Properties predicted by machine learning for known or invented materials (not simulated directly)

[ML-r2SCAN shifted to the HSE06 gap] BaGa2GeS6 (P1): Abbe number = 18.1
[ML-r2SCAN shifted to the HSE06 gap] AgBF4 (I-42m): Abbe number = 94
[ML-r2SCAN+rVV10 shifted to the HSE06 gap] C12H11ClO4Se (P-1): Abbe number = 18.5
[ML-r2SCAN+rVV10 shifted to the HSE06 gap] Cu(IO3)2·2H2O (P2_1/c): Abbe number = 38.9
[ML-r2SCAN shifted to the HSE06 gap] K2BaZn2H8 (R-3m): Abbe number = 23.9
[ML-r2SCAN+U shifted to the HSE06 gap] Cs2LiAl3F12 (R-3m): Abbe number = 117
[ML-r2SCAN shifted to the HSE06 gap] K3Tb(BO3)2 (Pnnm): Abbe number = 57.4
[ML-r2SCAN shifted to the HSE06 gap] SrPtF6 (R-3): Abbe number = 52.1
[ML-r2SCAN+rVV10 shifted to the HSE06 gap] Pb13H18N2O (P2_1): Abbe number = 6.5
[ML-r2SCAN shifted to the HSE06 gap] ordered SrSi0.5Sn0.5O3 (C2/m): Abbe number = 48.7
[ML-r2SCAN+rVV10 shifted to the HSE06 gap] Rb3BiS2 (R-3c): Abbe number = 7.2
[ML-r2SCAN shifted to the HSE06 gap] CaGe(BO3)2 (C2/c): Abbe number = 70
[ML-r2SCAN+U shifted to the HSE06 gap] CaCo2F6 (P-31m): Abbe number = 79
[ML-r2SCAN+rVV10 shifted to the HSE06 gap] N8F8O3 (P-1): Abbe number = 30.8
[ML-r2SCAN+rVV10 shifted to the HSE06 gap] Na2MoO2F4·H2O (P2_12_12_1): Abbe number = 38.9
[ML-r2SCAN shifted to the HSE06 gap] Ba3Y2F12 (P4/mbm): Abbe number = 95
[ML-r2SCAN+rVV10 shifted to the HSE06 gap] Sr4N2IF (R-3m): Abbe number = 9.6
[ML-r2SCAN shifted to the HSE06 gap] CaSn(InO3)2 (P-62m): Abbe number = 29.4
[ML-r2SCAN+U shifted to the HSE06 gap] ZnFe2CoPO8 (P3): Abbe number = 14.0
[ML-r2SCAN+rVV10 shifted to the HSE06 gap] C4H2ClF6N3O (P-1): Abbe number = 25.2
[ML-r2SCAN shifted to the HSE06 gap] La3TlZr4O14 (R-3m): Abbe number = 28.7
[ML-r2SCAN+U shifted to the HSE06 gap] SrMgCe(PO4)2 (P-1): Abbe number = 65
[ML-r2SCAN+rVV10 shifted to the HSE06 gap] C10H13BrS6O3 (P-1): Abbe number = 17.6
[ML-r2SCAN+rVV10 shifted to the HSE06 gap] C16H18Cu3In2O18P4 (P-1): Abbe number = 28.8